amorphous tellurium titanium oxide (Te0.88Ti0.12O2) by ML-r²SCAN+rVV10 (remark: a learned potential made the glass) -> per-atom formation energy -1.33 eV per atom
KGa3 intermetallic (I-4m2, #119), (112) facet, from the bulk band edges by ML-r2SCAN -> ionization potential 3.39 eV
PbTh(PO4)2 (P-1), (011) surface by ML-r2SCAN -> surface energy 0.54 J/m²
Ag5AsSe3S2 (P-3m1, #164) by ML-r2SCAN -> formation energy per atom -0.05 eV per atom
GaHf3N4 (gallium hafnium nitride) (Pm-3m, #221), (100) facet by ML-RPBE -> RPBE adsorption energy of CO -0.94 eV
Ti11MgB24 (titanium magnesium boride) (R-3m, #166) by ML-r2SCAN -> incompressibility 249 GPa
a-Ge–Se–S (31 at.% Ge, 47 at.% Se and 22 at.% S) by ML-r²SCAN with HSE06's shift (remark: a learned potential made the glass; this method failed a lab check) -> estimated Tauc band gap 1.77 eV
Cs2TlMoBr6 (Fm-3m) by ML-r²SCAN+U+rVV10 and HSE06 -> high-frequency dielectric constant ε_∞ 3.64
Cd3In2MoO9 (C2/m) by ML-r2SCAN -> valence-band hole effective mass 2.71 m_e
La5Zn3P3O5Br2 (R-3m, #166) by ML-HSE06 -> estimated band gap E_g 1.80 eV
Sr2CdH4F2 (R3, #146) by ML-r²SCAN, averaged at 300 K, over all directions -> ⟨m_h*⟩ 1.20 m_e
CdIn3O5F (I212121, #24) by ML-r²SCAN+rVV10 -> modulus of elasticity in shear 46.4 GPa
Y6CuBr10 (yttrium copper bromide) (P-1, #2) by ML-r²SCAN+rVV10 -> incompressibility 24.7 GPa
NbO(110) [Pm-3m] contact to CaSe(100) [Fm-3m], coincidence cell 2 by ML-r²SCAN+rVV10 with HSE06 band edges (remark: this method failed a lab check) -> n-type barrier height 0.53 eV
BaEuI4 (C2/c) by ML-r²SCAN+rVV10 -> valence-band hole effective mass 37 m_e
Ti2OAs (110) surface (P4/mmm, #123) by ML-r2SCAN -> surface energy 0.69 J/m²